# Output of a DFT surrogate for real and hypothetical materials (not simulated directly)

formula & space group & case & theory & remark & result \\
\hline
melt-quenched amorphous Mg-Si-Y-O (cation ratio Mg:Si:Y = 65:31:4) & - & - & ML-DFT (r2SCAN) & a learned potential made the glass & energy of formation (E$_{form}$) -3.0 eV atom⁻¹ \\
ZnNi$_{8}$BAu$_{2}$ & Ima2, No. 46 & - & ML-DFT (r2SCAN) & - & plasma energy ħω_p 3.5 eV \\
Nd$_{2}$CaTeO$_{6}$ (111) surface & Fm$\bar{3}$m, No. 225 & from the bulk band edges & ML-DFT (r2SCAN) & 4f levels left out & ionization potential 3.3 eV \\
Ba3Ca4Si4B4O21 & Pc & - & ML-DFT (r2SCAN) & - & optical dielectric constant 3.0 \\
Zn in the Al matrix (T = 500 K) & - & - & ML-DFT (r2SCAN) & - & grain boundary segregation free energy -0.2 eV \\
LiZn(100) on a ZnGa$_{2}$O$_{4}$(100) substrate & - & - & ML-r2SCAN+rVV10 & this method failed a lab check & interfacial work of separation 2.5 J m-2 \\
ScOs & Pm$\bar{3}$m, No. 221 & neutral osmium vacancy (V$_{\mathrm{Os}}$), Os-rich & ML-DFT (r2SCAN) & - & E$_{f}$ 0.8 eV \\
Cs4Zn3Te2As4 & P2 & - & ML-r2SCAN+rVV10 & - & Tr(κ$_{L}$)/3 of the isotopically pure material at 300 K (BTE, r2SCAN functional) 0.5 W m-1 K-1 \\